amorphous Nb0.9Ta0.1O2.5 on GaN was studied in ML-r²SCAN with hybrid band edges (remark: a learned potential made the glass; this method failed a lab check), where its conduction band lineup (Nb0.9Ta0.1O2.5 measured from GaN) equals 0.78 eV. a-Nb0.7Ga0.3O2.2 on top of GaN was studied in ML-r²SCAN with hybrid band edges (remark: a learned potential made the glass; this method failed a lab check), where its conduction band lineup (Nb0.7Ga0.3O2.2 measured from GaN) equals 1.03 eV.